Output of a DFT surrogate for real and hypothetical materials

ML-DFT-r2SCAN run on TiV2Al3 [#65] finished: intraband plasma frequency = 3.26 eV
ML-DFT-r2SCAN run on Ba2Rh5Ge4 [#69] finished: intraband plasma frequency = 3.28 eV
ML-DFT-r2SCAN run on Y30Ni10Pt3Rh2 [#189] finished: intraband plasma frequency = 1.60 eV
ML-DFT-r2SCAN run on Sc6MgCu5 [Immm] finished: intraband plasma frequency = 3.86 eV
ML-r²SCAN+rVV10 run on ordered LaSb0.8P0.2 [#139] finished: intraband plasma frequency = 0.82 eV
ML-DFT-r2SCAN run on Hf8ScBe7B8C8 [C2] finished: intraband plasma frequency = 3.59 eV
ML-DFT-r2SCAN run on BaSr4Pd [C2/m] finished: intraband plasma frequency = 2.05 eV
ML-DFT-r2SCAN run on V12AuSi3 [#47] finished: intraband plasma frequency = 2.16 eV
ML-DFT-r2SCAN run on BaMgSn [#62] finished: intraband plasma frequency = 0.46 eV
ML-DFT-r2SCAN run on ScMn6CrIn5 [#187] finished: intraband plasma frequency = 2.65 eV
ML-DFT-r2SCAN run on Sr2La2Co8Sb2Pd7 [Cmcm] finished: intraband plasma frequency = 2.35 eV
ML-DFT-r2SCAN run on Zr5Fe15Si6C [P63/mcm] finished: intraband plasma frequency = 1.67 eV
ML-DFT-r2SCAN run on Ag3Zn8Ga2 [#71] finished: intraband plasma frequency = 6.28 eV
ML-DFT-r2SCAN run on ordered Ba5HfZr0.25Ti1.75 [#47] finished: intraband plasma frequency = 1.24 eV
ML-DFT-r2SCAN run on Rh8Zn3Si5 [#13] finished: intraband plasma frequency = 3.79 eV
ML-r²SCAN+rVV10 run on RhMnBi6 [C2/m] finished: intraband plasma frequency = 2.56 eV
ML-DFT-r2SCAN run on Sr3Zn20Pd3 [#115] finished: intraband plasma frequency = 4.64 eV
ML-DFT-r2SCAN run on CrMn3N [Pmn21] finished: intraband plasma frequency = 2.22 eV
ML-DFT-r2SCAN run on NaLiMgB4 [R-3m] finished: intraband plasma frequency = 4.86 eV
ML-DFT-r2SCAN run on ordered Si0.75Sn0.25 [#59] finished: intraband plasma frequency = 2.52 eV
ML-DFT-r2SCAN run on YSi2HgIr9W [#123] finished: intraband plasma frequency = 3.89 eV
ML-r²SCAN+rVV10 run on La4NSe2S [#10] finished: intraband plasma frequency = 2.89 eV
ML-DFT-r2SCAN run on Sc12IrGa3 [P4/mmm] finished: intraband plasma frequency = 1.79 eV
ML-DFT-r2SCAN run on CaMoIr6 [P4/mmm] finished: intraband plasma frequency = 4.90 eV